* elemental antimony (Sb) in P63/mmc, dilute limit of Zn doping: ML-r2SCAN+rVV10 heat of solution from its element 0.51 eV